Approximate values from a learned model for possibly hypothetical materials (not first-principles results)

When Al5P3Se3 (Pmm2) is calculated with ML-r2SCANh (remark: without LO-TO splitting), the highest phonon wavenumber at q = 0 (without LO–TO splitting) is 487 cm^-1.
When Hf3V6TeO (P4_2/mmc) is calculated with ML-r2SCAN (remark: without LO-TO splitting), the highest phonon wavenumber at q = 0 (without LO–TO splitting) is 427 cm^-1.